1. a-SiO2/a-HfO2 interface with V–Zr oxide interlayer (cation ratio 50:50): ML-DFT (r2SCAN) (remark: a learned potential made the glass; this method failed a lab check; the HfO2 is largely crystalline) ΔVt -0.164 V
2. a-SiO2/a-HfO2 interface with Lu–Sr oxide interlayer (cation ratio 50:50): ML-DFT (r2SCAN) (remark: a learned potential made the glass; this method failed a lab check; the HfO2 is largely crystalline) ΔVt -0.751 V
3. a-SiO2/a-HfO2 interface with Dy–Eu oxide interlayer (cation ratio 50:50): ML-DFT (r2SCAN) (remark: a learned potential made the glass; this method failed a lab check; the HfO2 is largely crystalline) ΔVt -0.412 V
4. a-SiO2/a-HfO2 interface with Rb–Dy oxide interlayer (cation ratio 75:25): ML-DFT (r2SCAN) (remark: a learned potential made the glass; this method failed a lab check; the HfO2 is largely crystalline) ΔVt -1.717 V